ML-DFT-r2SCAN gives orthorhombic Ba3P3O10Cl (space group Pca21, no. 29) a static dielectric constant ε_0 of 9. ML-r2SCAN with hybrid band edges predicts that amorphous AlO1.29N0.14/3C-SiC (remark: a learned potential made the glass; this method failed a lab check) has an electron barrier from 3C-SiC into Al1O1.29N0.14 of 2.3 eV. ML-r2SCAN+rVV10 with HSE06 band edges predicts that O vacancy in As(HGeO3)(GeO3) (space group Cc) (remark: further charges may be stable) has an E(+1/0) - E_VBM of 2.1 eV. ML-DFT-HSE06 predicts that a bismuth interstitial (Bi_{i}) in tetragonal Bi2NiO6 (space group P42/mnm, no. 136) (remark: further charges may be stable) has an E(+1/0) - E_VBM of 0.9 eV. ML-r2SCAN+rVV10 with HSE06 band edges gives the RbF (100) (Fm-3m)/AgInTe2 (110) (I-42d) heterojunction a hole barrier from RbF into AgInTe2 of -3.7 eV. ML-r2SCAN+rVV10 gives rhombohedral CsGeH2 (space group R-3m, no. 166) a CBM effective mass of 0.4 mₑ. ML-DFT-r2SCAN gives rhombohedral beryllium orthovanadate (Be3V2O8) (space group R3, no. 146) an electronic contribution to the dielectric constant from r2SCAN of 3.6. ML-HSE06 on a learned potential's paths gives Sc_{i} diffusion in trigonal Sc2Mn2O7 (space group P3m1, no. 156) (ion charge: 3, path: the easiest) a migration barrier of 1.6 eV.